According to ML-HSE06 on a learned potential's paths, diffusion of interstitial lanthanum in La2AlRhO6 in P21/m (ion charge: 2, path: the easiest) has a migration barrier of 1.2 eV.
At the ML-r2SCAN on a learned potential's paths level, vacancy-mediated sulfur self-diffusion in Ir16S7 in I-43m (path: the easiest) shows a migration barrier of 2.4 eV.